Estimated by a model fitted to DFT

According to surrogate HSE06, a single Cr interstitial directly beside one O atom in place of a host Zr atom in zircon, ZrSiO4 (remark: shallow levels aren't counted) has a CBM-referenced depth of ε(-3/-4) of 0.59 eV.
According to ML-predicted HSE06, Hf on Y's site next to interstitial Na in cubic Y2O3 [Ia-3] (remark: shallow levels aren't counted) has a CBM-referenced depth of ε(+1/0) of 0.57 eV.
At the ML-estimated HSE06 level, substitutional Mg on the Hf site next to the Hf monovacancy in HfZrO4 [Pc] (an ordered alloy) (remark: shallow levels aren't counted) shows a ε(-3/-4) measured down from the conduction band edge of 3.48 eV.
According to ML-HSE06, substitutional F on the N site adjacent to a single Hf atom replacing Ga in wurtzite GaN (remark: shallow levels aren't counted) has a +3/+1 thermodynamic level below the CBM of 1.31 eV.
According to estimated HSE06, Sc substituting for Si with Ti at a site normally held by Si as its nearest neighbour in beta-Si3N4 [P63/m] (remark: shallow levels aren't counted) has a transition level below conduction band (+1/0) of 5.62 eV.
According to ML-estimated HSE06, the 1NN complex of the Sn vacancy with substitutional P on the Sn site in rutile SnO2 [P42/mnm] (remark: shallow levels aren't counted) has a charge transition level (-2/-3) below the conduction band minimum of 0.58 eV.
According to ML-estimated HSE06, Ga occupying one La site with Sn substituting for La as its nearest neighbour in hexagonal La2O3 [P-3m1] (remark: shallow levels aren't counted) has a E_C − ε(-1/-3) of 0.9 eV.
At the ML-predicted HSE06 level, the nearest-neighbour configuration of substitutional Na on the Mo site and interstitial Co in 2H-MoS2 [P63/mmc] (remark: shallow levels aren't counted) shows a depth of the -1/-2 level below the CBM of 0.81 eV.
According to estimated HSE06, an extra Hf atom between lattice sites as a nearest neighbour of substitutional In on the Hf site in monoclinic HfO2 (remark: shallow levels aren't counted) has a ε(+1/0) measured down from the conduction band edge of 1.01 eV.
According to surrogate HSE06, substitutional Ga on the Al site directly beside substitutional Nb on the Al site in α-Al2O3 [R-3c] (remark: shallow levels aren't counted) has a ε(+2/+1) measured down from the conduction band edge of 4.37 eV.
At the surrogate HSE06 level, the V_B defect as a nearest neighbour of Y substituting for B in h-BN [P63/mmc] (remark: shallow levels aren't counted) shows a -1/-2 level below the conduction band minimum of 1.67 eV.
According to ML-HSE06, interstitial Be next to interstitial N in 4H-SiC (remark: shallow levels aren't counted) has a +2/+1 thermodynamic level below the CBM of 2.94 eV.